Approximate values from a learned model for real and hypothetical materials (not calculations).

With ML-r²SCAN+rVV10 with HSE06 band edges, we obtain for a hexagonal yttrium disilicide (10$\bar{1}$1) contact to tetragonal CaZnF$_{4}$ (001) (remark: this method failed a lab check) an electron barrier of 1.42 eV.
With ML-r²SCAN+rVV10 with HSE06 band edges, we obtain for a hexagonal titanium (0001) contact to rhombohedral uranyl fluoride (0001) (remark: this method failed a lab check) an electron barrier of 0.70 eV.
With ML-r²SCAN+rVV10 with HSE06 band edges, we obtain for a cubic scandium monoselenide (100) contact to cubic aluminum arsenide (100) (remark: this method failed a lab check) an electron barrier of 0.67 eV.
With ML-r²SCAN+rVV10 with HSE06 band edges, we obtain for Pm-3m PrB6(111) on P63/mmc TlInS2(0001) (remark: this method failed a lab check; 4f levels left out) an electron barrier of -0.01 eV.